Predictions of a model fitted to DFT for known or invented materials

ML-DFT-PBEsol gives Cs$_{3}$YHf$_{2}$MoO$_{11}$ [P2$_{1}$/c, #14] an electronic permittivity of 4.56. ML-DFT-HSE06 predicts that Ag$_{3}$NbSe$_{4}$ [P$\bar{4}$3m, #215] has an electronic permittivity of 5.09. ML-r²SCAN+U and HSE06 predicts that ScGa$_{2}$(PO$_{4}$)$_{3}$ [C2, #5] has an electronic permittivity of 2.58. ML-DFT-r2SCAN gives YOF [P4/nmm, #129] an electronic permittivity of 3.25. ML-DFT-r2SCAN gives Tl$_{3}$CuSb$_{3}$Au$_{9}$F$_{12}$ [R3c, #161] an electronic permittivity of 6.08. ML-DFT-HSE06 predicts that SnN$_{2}$F$_{10}$ [P2$_{1}$/c, #14] has an electronic permittivity of 1.95. ML-r²SCAN+U and HSE06 predicts that La3Ti2Fe3Sn3O19 [P-1] has an electronic permittivity of 4.57. ML-r²SCAN+U and HSE06 predicts that AgMgCoF$_{6}$ [C2/c, #15] has an electronic permittivity of 2.69. ML-DFT-r2SCAN gives Si$_{3}$N$_{4}$ [P31c, #159] an electronic permittivity by r2SCAN of 4.02. ML-DFT-HSE06 predicts that PH$_{18}$C$_{16}$S [C2/m, #12] has an electronic permittivity of 2.96. ML-DFT-HSE06 predicts that BiMnO(PO$_{4}$) [P1, #1] has an electronic permittivity of 3.62. ML-r²SCAN and r²SCAN+rVV10 predicts that Ba2ScInTe5 [Cmc21] has an electronic permittivity of 7.97. ML-r²SCAN+U and HSE06 predicts that RbAuO [I4/mmm, #139] has an electronic permittivity of 3.51. ML-DFT-HSE06 predicts that RbLiBr2 [Cmcm] has an electronic permittivity of 2.65. ML-DFT-HSE06 predicts that Be2TiO(SeO3)2ClF [P21] has an electronic permittivity of 3.22. ML-HSE06, on the structure from r²SCAN+U gives Rb$_{3}$Ni$_{2}$PaO$_{6}$ [C2/m, #12] an electronic permittivity of 3.65.